Surrogate-model predictions for known or invented materials (not simulated directly):

When the MgTa/a-HfSiO₄ interface is calculated with ML-DFT-r2SCAN (remark: a learned potential made the glass), the unrelaxed work of adhesion is 1.40 J m⁻².
When the crystalline Hf₃MoC₄/a-HfSiO₄ interface is calculated with ML-DFT-r2SCAN (remark: a learned potential made the glass), the unrelaxed work of adhesion is 1.33 J m⁻².
We ran ML-DFT-r2SCAN on the Pt₃Ru/a-Al₂O₃ interface (remark: a learned potential made the glass) and found that its unrelaxed work of adhesion is 1.30 J m⁻².
We ran ML-DFT-r2SCAN on Zn3Sn on amorphous HfO2 with 4.5 O/nm² between them (remark: a learned potential made the glass) and found that its unrelaxed work of adhesion is 2.68 J m⁻².
When the LaRe/a-SiO₂ interface is calculated with ML-DFT-r2SCAN (remark: a learned potential made the glass), the unrelaxed work of adhesion is 2.17 J m⁻².
When the PtW/a-HfSiO₄ interface, interfacial oxygen 2 nm⁻² is calculated with ML-DFT-r2SCAN (remark: a learned potential made the glass), the unrelaxed work of adhesion is 1.42 J m⁻².
When the crystalline MoZr/a-HfO₂ interface, interfacial oxygen 7 nm⁻² is calculated with ML-DFT-r2SCAN (remark: a learned potential made the glass), the unrelaxed work of adhesion is 3.35 J m⁻².
We ran ML-DFT-r2SCAN on crystalline LuTc on amorphous HfO2 with 2 O/nm² between them (remark: a learned potential made the glass) and found that its unrelaxed work of adhesion is 4.20 J m⁻².
When the largely disordered BaW/a-ZrO₂ interface, interfacial oxygen 2 nm⁻² is calculated with ML-DFT-r2SCAN (remark: a learned potential made the glass), the unrelaxed work of adhesion is 3.08 J m⁻².
When crystalline Pd3Ir on amorphous Al2O3 with 7 O/nm² between them is calculated with ML-DFT-r2SCAN (remark: a learned potential made the glass), the unrelaxed work of adhesion is 1.48 J m⁻².
We ran ML-DFT-r2SCAN on crystalline Ti3ZrN4 on amorphous SiO2 (remark: a learned potential made the glass) and found that its unrelaxed work of adhesion is 0.94 J m⁻².
When CaIn on amorphous HfSiO4 is calculated with ML-DFT-r2SCAN (remark: a learned potential made the glass), the unrelaxed work of adhesion is 2.07 J m⁻².
We ran ML-DFT-r2SCAN on the largely disordered PbRh/a-Al₂O₃ interface (remark: a learned potential made the glass) and found that its unrelaxed work of adhesion is 0.49 J m⁻².
When the crystalline Pt₃Hf/a-HfO₂ interface, interfacial oxygen 2 nm⁻² is calculated with ML-DFT-r2SCAN (remark: a learned potential made the glass), the unrelaxed work of adhesion is 3.76 J m⁻².
When crystalline TaCd on amorphous Al2O3 is calculated with ML-DFT-r2SCAN (remark: a learned potential made the glass), the unrelaxed work of adhesion is 1.95 J m⁻².
We ran ML-DFT-r2SCAN on Co3W on amorphous ZrO2 with 7 O/nm² between them (remark: a learned potential made the glass) and found that its unrelaxed work of adhesion is 2.62 J m⁻².
We ran ML-DFT-r2SCAN on the CoSn/a-HfO₂ interface (remark: a learned potential made the glass) and found that its unrelaxed work of adhesion is 0.39 J m⁻².
When the largely disordered LaSr/a-Al₂O₃ interface, interfacial oxygen 2 nm⁻² is calculated with ML-DFT-r2SCAN (remark: a learned potential made the glass), the unrelaxed work of adhesion is 3.39 J m⁻².
When the Sb₃Au/a-HfSiO₄ interface, interfacial oxygen 2 nm⁻² is calculated with ML-DFT-r2SCAN (remark: a learned potential made the glass), the unrelaxed work of adhesion is 0.85 J m⁻².
We ran ML-DFT-r2SCAN on the Tc₃Mo/a-SiO₂ interface (remark: a learned potential made the glass) and found that its unrelaxed work of adhesion is 1.55 J m⁻².
When the crystalline Mo₃Zr/a-Al₂O₃ interface is calculated with ML-DFT-r2SCAN (remark: a learned potential made the glass), the unrelaxed work of adhesion is 2.98 J m⁻².
We ran ML-DFT-r2SCAN on the crystalline Ni₃Hf/a-HfO₂ interface (remark: a learned potential made the glass) and found that its unrelaxed work of adhesion is 3.39 J m⁻².
We ran ML-DFT-r2SCAN on the FeRu/a-SiO₂ interface (remark: a learned potential made the glass) and found that its unrelaxed work of adhesion is 0.94 J m⁻².
When Tl3Cu on amorphous Al2O3 is calculated with ML-DFT-r2SCAN (remark: a learned potential made the glass), the unrelaxed work of adhesion is 0.28 J m⁻².